Estimates, from a fitted model

For each compound: ML-estimated band gap [eV]; ML-estimated thermal conductivity [W/(m K)]; ML-estimated Debye temperature Θ_D [K]; ML-estimated bulk modulus [GPa]
Nd3CuSbSe7 1.53 0.69 230 58
Al5PN4 3.96 22.4 810 160
GaSb0.96As0.04 0.66 16.9 270 57
P8H16PdC4S4F2 2.60 1.74 240 12
Mg3Zn0.78Sb1.22 0.73 5.4 310 44
Zn0.92In0.08S 3.35 6.2 330 74
K0.04Sr1.96YInS5 2.98 1.18 280 53
Rb2TiTeO6 3.08 2.47 420 90
RbB5PbO9 3.13 2.40 360 43
Fe2BAs3O12 3.07 4.63 430 67
Gd0.4Y0.6ScO3 5.80 2.47 550 170
Cu2ZnGeO4 1.80 2.85 330 100
NaNdIn4Te8 1.00 0.59 160 27
SrSm2Si3O10 6.51 1.41 460 110
FeTeBiO6 2.29 4.56 390 140
Ge0.98Si0.02C 2.52 244 740 190